{"compound": "HoCo2B2(001) surface", "space_group": "I4/mmm", "method": "ML-RPBE", "E_ads of COOH (RPBE) [eV]": -2.0}
{"compound": "Ni3Ir/a-Al2O3 gate stack", "method": "ML-r2SCAN meta-GGA", "remark": "a learned potential made the glass; this method failed a lab check", "effective work function [eV]": 4.5}
{"compound": "Ba2SrScCu5Te3S4", "space_group": "P-1", "method": "ML-r2SCANh", "static k value": 15}
{"compound": "Tl2GeIBr3", "space_group": "P1", "method": "ML-r2SCAN+rVV10", "formation enthalpy [eV per atom]": -0.7}
{"compound": "Cu(001) in contact with Mo2N(101) (anti-anatase structure)", "method": "ML-r2SCAN+rVV10", "remark": "this method failed a lab check", "ideal work of separation [J/m²]": 3.0}
{"compound": "TlTbRhF6", "space_group": "P312", "method": "ML-r2SCAN meta-GGA", "hole effective mass mp* [m_e]": 17}
{"compound": "Sc3Hf2In3", "space_group": "Immm", "method": "ML-r2SCAN meta-GGA", "plasma energy [eV]": 2.7}
{"compound": "YSb on Si(110)", "method": "ML-r2SCAN with HSE06 band edges", "remark": "this method failed a lab check", "n-type SBH [eV]": 0.6}
{"compound": "BaGe(BO3)2", "space_group": "C2/c", "method": "ML-HSE06 hybrid DFT", "predicted E_gap [eV]": 5.8}
{"compound": "amorphous Mg48Si29Ti23 oxynitride with 32% N", "method": "an ML model of a learned potential", "mass density ρm [g/cm^3]": 3.2}
{"compound": "Mo(110) in contact with LaScO3(100) (orthorhombic perovskite structure)", "method": "ML-r2SCAN+rVV10", "remark": "this method failed a lab check", "ideal work of separation [J/m²]": 2.0}
{"compound": "TcO(PO4)", "space_group": "P4/n", "system": "(211)-oriented surface", "method": "ML-r2SCAN meta-GGA", "valence band maximum below the vacuum level [eV]": 6.9}
{"compound": "amorphous Ge40As14Se46", "method": "ML-r2SCAN+D3", "remark": "a learned potential made the glass", "formation energy per atom [eV per atom]": -0.1}
{"compound": "PdSbV2(112) surface", "space_group": "I-42d", "method": "ML-r2SCAN+rVV10", "surface energy γ [J/m²]": 1.5}
{"compound": "amorphous Sb5Se85S10", "method": "ML-r2SCAN+rVV10", "remark": "a learned potential made the glass", "formation energy per atom [eV per atom]": 0.1}
{"compound": "junction between β-AlGa0.5In0.5O3 and β-AlGa0.75In0.25O3 on β-Al0.5Ga1.5O3(010)", "method": "an ML model of a dielectric-dependent hybrid + spin-orbit coupling", "remark": "this method failed a lab check", "valence-band edge of the first layer above that of the second layer [eV]": 0.1}